README: all listed values are machine-learned estimates of what the stated method would give and should not be cited as calculations or measurements. Some random noise has been added.

At the ML-estimated DFT-r2SCAN level, the relaxed film-substrate work of separation for magnesium(0001) on dimolybdenum carbide (111) with 2/3 ML of O between them (remark: not checked against measurements) is 1.56 J/m².
Here the energy of segregation (dopant at the optimal interface site minus dopant in the semiconductor) for one P atom in place of a host Si atom at the interface of silicon(110) with an overlayer of ZrW2 (remark: an idealized interface) is given by ML-estimated DFT-r2SCAN as -1.1 eV.
For strontium(001) on zirconium carbide (001) with 1.2e15 atoms/cm² of Zr trapped beneath the film (remark: not checked against measurements), the work of separation (relaxed, with the impurity staying on whichever surface gives the lower energy) at the ML-estimated DFT-r2SCAN level of theory is 1.36 J/m².
For the Pt–Te complex (Ptᵢ–Te_P) in indium phosphide, the binding energy (positive if they attract) (between neutral defects) expected from ML-estimated DFT-HSE06 is about 0.10 eV.
For one S atom in an interstitial position trapped by a cluster of one Ga substituted next to a vacancy in diamond cubic Si, the capture energy (drop in energy on adding one neutral interstitial to the neutral cluster) expected from ML-estimated DFT-HSE06 is 5.5 eV.
For the Na_i defect held at a cluster of three Sn substituted next to a vacancy in diamond-cubic germanium, the ML-estimated DFT-HSE06 interstitial binding energy (relative to the existing neutral cluster and a distant neutral interstitial, positive if bound) is 1.1 eV.
